Estimates from a network trained on simulations (not first-principles results):

With ML-r²SCAN+rVV10 with HSE06 band edges, we obtain for ML α-In₂Se₃ (octahedral In down) on a PdBi₂ electrode (remark: this method failed a lab check) an n-SBH of -0.50 eV. With ML-DFT-r2SCAN, we obtain for MgSnGeO5 in P3221 an enthalpy of formation of -2.06 eV/atom.